Output of a DFT surrogate for known or invented materials (not first-principles results).

formula; space group; system; theory; remark; result
GdNi6Sn; Fm-3m; (111) surface; ML-RPBE; -; RPBE adsorption energy of H -0.8 eV
Sr3PbO4; #31; interstitial Pb (Pb(i)); ML-HSE06 hybrid DFT; further charges may be stable; acceptor ionization energy (-/0) 2.7 eV
W5Ge3; #140; -; ML-r2SCAN meta-GGA; -; ΔHf 0.2 eV/atom
Ra2Ni2OSe2F2; #139; -; ML-r2SCAN and HSE06; -; electronic part of the relative permittivity (εel) 5.2
Ga2POS; #9; -; ML-r2SCAN and r2SCAN+rVV10; -; electronic part of the relative permittivity (εel) 6.2
Ti3PbO8; #15; -; ML-r2SCAN meta-GGA; -; electronic part of the relative permittivity (εel) 6.6
Sb3O7(011) surface; #74; -; ML-r2SCAN meta-GGA; -; WF 6.0 eV
Li3ScNi2Ag2O8; #12; -; ML-r2SCAN meta-GGA; -; ΔHf -1.6 eV/atom